NaScTl2Br6 (R-3) | ML-hybrid DFT (HSE06) | estimated minimum direct band gap with spin-orbit coupling 4.20 eV
La6CrGe2Se14 (P1), at 300 K | ML-DFT (r2SCAN) | thermal diffusivity due to phonons 0.68 mm²/s